1. ordered YGe0.5Si0.5Au [P-4m2, tetragonal]: ML-r2SCAN tensile modulus 110 GPa
2. PbGe3O8 [Immm, orthorhombic]: ML-r2SCAN upper limit of the phonon spectrum 804 cm-1
3. Mn7Zn8Cd8Fe8Pd [I-4m2, tetragonal]: ML-r2SCAN imaginary dielectric function ε2 (interband only) at 2 eV 16.2
4. LiVO3 [Pnma, orthorhombic]: ML-r2SCAN energy difference between the first and second conduction bands 0.01 eV
5. LiNdSi2O6 [Pmc2_1, orthorhombic], at 300 K: ML-r2SCAN 90% quantile of the κL-weighted phonon frequency distribution 211 cm-1
6. BeLaInO4 [Pca2_1, orthorhombic]: ML-r2SCAN estimated volume deformation potential of the band gap aV -4.33 eV
7. Ba9Y12Al27Ge6Bi3O2 [P-3m1, trigonal]: ML-r2SCAN worst-axis ρ0λ 103 ×10⁻¹⁶ Ω m²
8. Mg8Ni3Pd4Pt [R-3m, rhombohedral]: ML-r2SCAN volume-normalised absorption cross-section of a small spherical particle in water over 700–1350 nm 5.11 μm²/μm³
9. Sr3Cu4Si6Ag16 [Pmn2_1, orthorhombic]: ML-r2SCAN light transmittance τv of a 10 nm layer 27.9 %
10. amorphous Bi51Hf26Si23 oxide: ML-r²SCAN+rVV10 (remark: a learned potential made the glass) average coordination number of the cations 5.21
11. Rb4SrU3O12 [Im-3m, cubic]: ML-r²SCAN shifted to the HSE06 gap constringence 23.6
12. BaLa2Bi9 [P-3m1]: ML-r²SCAN+rVV10 imaginary dielectric function ε2 (interband only) at 1.5 eV 33.7